Compound	Symmetry	Functional	Electrical resistivity at 300 K [μΩ·cm]
Rb3Mg7	Cmmm	ML-DFT (r2SCAN)	37.8
CaRhO3	I4/m	ML-DFT (r2SCAN)	105
HoRu2GeC	Cmcm	ML-DFT-PBEsol	40.6
Ho8Sc2TeS6	R-3m	ML-DFT (r2SCAN)	87
BaAg2In3	C2/m	ML-PBEsol + spin-orbit coupling	41.4
SrPt4Si12	Im-3	ML-DFT (r2SCAN)	77
Cu4P3	R-3m	ML-PBEsol + spin-orbit coupling	16.4
Ba7SrNi3Sb21	Pm-3m	ML-DFT (r2SCAN)	80